Learned estimates of DFT results for possibly hypothetical materials (not first-principles results):

* Si<sub>0.8</sub>Nb<sub>0.2</sub>O<sub>0.86</sub>N<sub>0.827</sub> glass: ML-r2SCAN+rVV10 (remark: a learned potential made the glass) dens. 3.31 g cm⁻³
* Hf<sub>53</sub>Mg<sub>30</sub>Si<sub>17</sub> glass (at.%): ML-DFT (r2SCAN) (remark: a learned potential made the glass) dens. 9.04 g cm⁻³
* amorphous As28Ge34Se38: ML-r2SCAN+rVV10 (remark: a learned potential made the glass) dens. 4.69 g cm⁻³
* amorphous Te46Ge34Zn20 oxide: ML-r2SCAN+rVV10 (remark: a learned potential made the glass) dens. 5.08 g cm⁻³
* amorphous Ge22As10Te62S6: ML-r2SCAN+rVV10 (remark: a learned potential made the glass) dens. 5.20 g cm⁻³
* (SiO<sub>2</sub>)<sub>0.53</sub>(HfO<sub>2</sub>)<sub>0.4</sub>(TiO<sub>2</sub>)<sub>0.07</sub> glass: ML-r2SCAN+rVV10 (remark: a learned potential made the glass) dens. 4.93 g cm⁻³
* amorphous Ni17Sb10Se73: ML-r2SCAN+rVV10 (remark: a learned potential made the glass) dens. 4.77 g cm⁻³
* amorphous Hf46Nb39W15 oxide: ML-r2SCAN+rVV10 (remark: a learned potential made the glass) dens. 6.45 g cm⁻³
* Co<sub>58</sub>Fe<sub>4</sub>B<sub>10</sub>P<sub>28</sub> glass (at.%): ML-DFT (r2SCAN) (remark: a learned potential made the glass) dens. 7.27 g cm⁻³
* Hf<sub>12</sub>As<sub>57</sub>Se<sub>31</sub> glass (at.%): ML-r2SCAN+rVV10 (remark: a learned potential made the glass) dens. 5.50 g cm⁻³
* (MgO)<sub>0.795</sub>(Al<sub>2</sub>O<sub>3</sub>)<sub>0.205</sub> glass: ML-r2SCAN+rVV10 (remark: a learned potential made the glass) dens. 2.99 g cm⁻³
* (Al<sub>2</sub>O<sub>3</sub>)<sub>0.42</sub>(Ga<sub>2</sub>O<sub>3</sub>)<sub>0.42</sub>(P<sub>2</sub>O<sub>5</sub>)<sub>0.16</sub> glass: ML-r2SCAN+rVV10 (remark: a learned potential made the glass) dens. 3.77 g cm⁻³
* amorphous Zn20Te74S6: ML-r2SCAN+rVV10 (remark: a learned potential made the glass) dens. 5.46 g cm⁻³
* (SiO<sub>2</sub>)<sub>0.639</sub>(Na<sub>2</sub>O)<sub>0.272</sub>(Y<sub>2</sub>O<sub>3</sub>)<sub>0.088</sub> glass: ML-r2SCAN+rVV10 (remark: a learned potential made the glass) dens. 2.85 g cm⁻³
* Zn<sub>28</sub>Sb<sub>37</sub>Te<sub>35</sub> glass (at.%): ML-r2SCAN+rVV10 (remark: a learned potential made the glass) dens. 5.78 g cm⁻³
* Ge<sub>25</sub>Te<sub>45</sub>S<sub>30</sub> glass (at.%): ML-r2SCAN+rVV10 (remark: a learned potential made the glass) dens. 4.43 g cm⁻³